Surrogate-model predictions

BaNbO3(100) (Pm-3m) deposited on Pd3Sn(100) (Pm-3m); estimated r2SCAN+rVV10; interface separation energy: 2.65 J m-2
KAlF4(001) (P4/mbm) deposited on ZnAl2S4(100) (Fd-3m); estimated r2SCAN+rVV10; interface separation energy: 0.22 J m-2